# Learned estimates of DFT results for real and hypothetical materials (not calculations)

We ran ML-r2SCAN+rVV10 with HSE06 band edges on monolayer MoTe2 on Pd(100) (remark: this method failed a lab check) and found that its Schottky barrier Φn is 0.86 eV.
When an AuSn contact on Cd2SeTe(110) is calculated with ML-r2SCAN, the interfacial energy γ is 0.51 J m⁻².